Estimated by a model fitted to DFT

Calculations on Li(110) in contact with Ta2C(01−11) with ML-predicted r²SCAN+rVV10 (remark: this method has passed no lab check, and failed one on pairs that react) yield a work of separation of 2.1 J/m².